## ScPd5 [P6/mmm]
ML-DFT-r2SCAN results
Θ$_{D}$ from the first moment of the phonon DOS: 262 K

## SrMg5Si3 [Cmcm]
ML-DFT-r2SCAN results
Θ$_{D}$ from the first moment of the phonon DOS: 396 K

## FeIr$_{7}$ [Fm$\bar{3}$m]
ML-DFT-r2SCAN results
Θ$_{D}$ from the first moment of the phonon DOS: 285 K

## Ni3As2S2 [R-3m]
ML-DFT-r2SCAN results
Θ$_{D}$ from the first moment of the phonon DOS: 394 K

## Ca$_{2}$CsNb$_{3}$O$_{10}$ [P2$_{1}$/c]
ML-DFT-r2SCAN results
Θ$_{D}$ from the first moment of the phonon DOS: 646 K

## Ge$_{2}$MgO$_{5}$ [P$\bar{1}$]
ML-DFT-r2SCAN results
Θ$_{D}$ from the first moment of the phonon DOS: 815 K

## CTh$_{2}$ [Fd$\bar{3}$m]
ML-DFT-r2SCAN results
Θ$_{D}$ from the first moment of the phonon DOS: 325 K

## Au$_{2}$Ba$_{3}$ [R$\bar{3}$]
ML-DFT-r2SCAN results
Θ$_{D}$ from the first moment of the phonon DOS: 125 K

## Li$_{3}$O$_{6}$PZn$_{2}$ [P$\bar{1}$]
ML-DFT-r2SCAN results
Θ$_{D}$ from the first moment of the phonon DOS: 832 K

## AsClO$_{2}$ [Cc]
ML-DFT-r2SCAN results
Θ$_{D}$ from the first moment of the phonon DOS: 684 K

## Mg3In2Te4Se2 [C2/m]
ML-r2SCAN+rVV10 results
Θ$_{D}$ from the first moment of the phonon DOS: 258 K

## MgZn2Cu3P47 [P42/nmc]
ML-r2SCAN+rVV10 results
Θ$_{D}$ from the first moment of the phonon DOS: 545 K